Crystal	Space group	Case	Theory	Result
ordered Li₀.₅Na₁.₅Cl₃	P2₁/c, no. 14	-	ML-r²SCAN + SOC	linear spin-splitting coefficient for holes 0.000 eV Å
Mg₂SnO₄	P4₁22, no. 91	-	ML-r²SCAN+rVV10	estimated minimum vertical gap between the valence and conduction bands 3.8 eV
BaAuC	C2/m	-	ML-DFT-r2SCAN	product of resistivity and mean free path 25 ×10⁻¹⁶ Ω m²
As2S3	C2/m	at 300 K	ML-r²SCAN+rVV10	κ_lat 1.7 W/(m·K)
Y₆NSe₃O₂	C2/m, no. 12	-	ML-r²SCAN+rVV10	single-crystal elastic constant C11 186 GPa
Sr₂LaTe₃	P-3m1, no. 164	-	ML-r²SCAN+rVV10	ε2^inter(3 eV) 1.6
RbNpI₆	C2/m, no. 12	-	ML-r²SCAN+rVV10 shifted to the HSE06 gap	threshold energy for direct absorption of 10 per micrometer 1.3 eV
RuMo2S4	P-1	at 300 K	ML-r²SCAN+rVV10	Wigner coherence term as a percentage of total κL 0
Ca₂PdAl₇	P-4m2, no. 115	-	ML-DFT-r2SCAN	visible light transmission (VLT) through a 10 nm film 15 %
Pt₄Cu₂In₂B	I4/mmm, no. 139	-	ML-DFT-r2SCAN	product of bulk resistivity and mean free path (ρ0λ) along the optimal axis 12 ×10⁻¹⁶ Ω m²
BaAu₂SnSeS₃	P1, no. 1	-	ML-r²SCAN+rVV10 and r²SCAN	highest piezoelectric d constant for shear deformation 18 pC/N
ZnCaF2	R-3m	-	ML-DFT-r2SCAN	vibrational free energy F_vib at T = 200 K 15 meV/atom
BaPbBi₄O₂(BO₃)₄	P2₁/m, no. 11	-	ML-DFT-r2SCAN	magnetic moment per atom 0.00 μB/atom
BaMg₂Zr₂Ni₄P₄Au₄	P-1, no. 2	-	ML-DFT-r2SCAN	bandwidth of hyperbolic dispersion 0.00 eV
CaRhNi4	F-43m	-	ML-DFT-r2SCAN	lowest plasmon energy ħω_pl 8 eV
BaAgIn₃	I4mm, no. 107	-	ML-DFT-r2SCAN	real dielectric function ε1(633 nm) -7